Neural-network predictions for materials that may not exist:

With ML-r2SCAN meta-GGA, we obtain for Rh4Au2In intermetallic (R-3m) a transverse elastic wave velocity vt of 2.02 km/s.
With ML-r2SCAN meta-GGA, we obtain for Sr7Sc2Sn6Ru11 (I4/mmm) a transverse elastic wave velocity vt of 2.20 km/s.
With ML-r2SCAN meta-GGA, we obtain for Li7BiSe2 (C2/m) a transverse elastic wave velocity vt of 2.46 km/s.
With ML-r2SCAN meta-GGA, we obtain for Ti6VZn5 intermetallic (Cmmm) a transverse elastic wave velocity vt of 2.87 km/s.
Calculations on Pd6GaAg intermetallic (P-3m1) with ML-r2SCAN meta-GGA yield a transverse elastic wave velocity vt of 1.86 km/s.
With ML-r2SCAN meta-GGA, we obtain for FeSi4Ni2Rh (Imm2) a transverse elastic wave velocity vt of 3.77 km/s.
Calculations on Sr6SnO8 (strontium tin oxide) (Fm-3m) with ML-r2SCAN+U yield a transverse elastic wave velocity vt of 3.38 km/s.
With ML-r2SCAN meta-GGA, we obtain for Sr4ZnGa2 intermetallic (R-3m) a transverse elastic wave velocity vt of 1.85 km/s.
Calculations on Mn3Ni2Pt4 intermetallic (C2/m) with ML-r2SCAN meta-GGA yield a transverse elastic wave velocity vt of 2.44 km/s.
With ML-r2SCAN+rVV10, we obtain for CsAgBi2O4 (cesium silver bismuth oxide) (C2/m) a transverse elastic wave velocity vt of 1.41 km/s.
Calculations on Au2TeSe (Cm) with ML-r2SCAN+rVV10 yield a transverse elastic wave velocity vt of 1.089 km/s.
With ML-r2SCAN+rVV10, we obtain for Rb4CaZrBi4 intermetallic (Ibam) a transverse elastic wave velocity vt of 1.193 km/s.